A fitted model's guesses for possibly hypothetical materials (not calculations).

[ML-r²SCAN+rVV10] amorphous Ge0.21As0.14Se0.22S0.43 (remark: a learned potential made the glass): ΔE_form = -0.18 eV atom⁻¹
[ML-r²SCAN+rVV10] amorphous Mg0.83N0.17 (ρ = 2.456 g/cm³) (remark: a learned potential made the glass): ΔE_form = -0.13 eV atom⁻¹
[ML-r2SCAN] amorphous Hf70Ni20Ta10 (remark: a learned potential made the glass): ΔE_form = -0.07 eV atom⁻¹
[ML-r2SCAN] Fe0.69Y0.21B0.1 glass (remark: a learned potential made the glass): ΔE_form = 0.09 eV atom⁻¹
[ML-r²SCAN+rVV10] amorphous Ge0.08Sb0.18Te0.57Se0.17 (remark: a learned potential made the glass): ΔE_form = 0.00 eV atom⁻¹
[ML-r2SCAN] Hf0.72Mo0.07Al0.07B0.14 glass (remark: a learned potential made the glass): ΔE_form = -0.09 eV atom⁻¹
[ML-r²SCAN+rVV10] amorphous Ti0.59Zr0.32Hf0.09O2 (remark: a learned potential made the glass): ΔE_form = -3.47 eV atom⁻¹
[ML-r²SCAN+rVV10] amorphous Sb0.56Te0.09Se0.35 (remark: a learned potential made the glass): ΔE_form = -0.06 eV atom⁻¹
[ML-r²SCAN+rVV10] amorphous Ge0.55As0.22Te0.23 (remark: a learned potential made the glass): ΔE_form = 0.12 eV atom⁻¹
[ML-r²SCAN+rVV10] amorphous Ba0.45Hf0.09Sn0.09S0.37 (remark: a learned potential made the glass): ΔE_form = -1.57 eV atom⁻¹
[ML-r²SCAN+rVV10] amorphous silicon aluminum yttrium oxynitride (Al/(Si+Al+Y) = 0.38, Y/(Si+Al+Y) = 0.07, N/(N+O) = 0.26) (remark: a learned potential made the glass): ΔE_form = -2.57 eV atom⁻¹
[ML-r²SCAN+rVV10] amorphous Sn0.47Ga0.34La0.19O1.73 (remark: a learned potential made the glass): ΔE_form = -2.19 eV atom⁻¹
[ML-r²SCAN+rVV10] amorphous Hf0.41K0.23Nb0.23La0.13O1.7 (remark: a learned potential made the glass): ΔE_form = -3.33 eV atom⁻¹
[ML-r2SCAN] amorphous Pd18Zr45Ti21Mg16 (remark: a learned potential made the glass): ΔE_form = -0.11 eV atom⁻¹
[ML-r²SCAN+rVV10] amorphous silicon aluminum oxynitride (Al/(Si+Al) = 0.43, N/(N+O) = 0.49) (remark: a learned potential made the glass): ΔE_form = -2.07 eV atom⁻¹
[ML-r²SCAN+rVV10] amorphous Y0.45Si0.24B0.23Al0.08O1.62 (remark: a learned potential made the glass): ΔE_form = -3.34 eV atom⁻¹